A fitted model's guesses for real and hypothetical materials

With ML-DFT-r2SCAN, we obtain for orthorhombic TbCsSiS4 (P2_12_12_1, no. 19) (calculated at 300 K) a κph ∥ c of 0.55 W/(m·K).